Estimates, from a fitted model

Table. ML-estimated volume per atom [Å³].
Fe1 O7 Rb1 V2 (P2₁/c) is 15.30
NAg9PbC5O2S is 16.53
In1 Mn6 O2 Zn1 is 13.30
O11 S4 Sm2 (C2/c) is 14.37
La4CrRh12 is 17.38
Ba1 Ge2 Nd1 O6 (Pmc2₁) is 14.55
Ca1 O7 Sm2 Y2 is 14.26
Fe1 H1 Na1 O5 Se1 is 11.76
Al1 K5 Se4 is 31.8
GdGa2Ru2 is 17.47
Ga2 Na4 O5 is 13.34
Cr1 Na1 S1 Se1 is 19.14
B1 Eu3 Mo1 O9 is 12.45
RbLaS4 is 26.9
H₆C₂TeSCl₂ is 15.00
F6 Li2 Si1 is 10.10